# Approximate values from a learned model for possibly hypothetical materials

Within ML-r2SCAN+rVV10, hexagonal MoN(101̄0) grown on monoclinic Ga₂O₃(100), lattice match 2 (remark: this method failed a lab check) is found to have a work of separation per unit area of 1.69 J/m2. rhombohedral Ba3 Mn2 O9 Ru1(101̄1) surface in No. 166 (from the bulk band edges) was studied in ML-HSE06, where its IP equals 4.16 eV.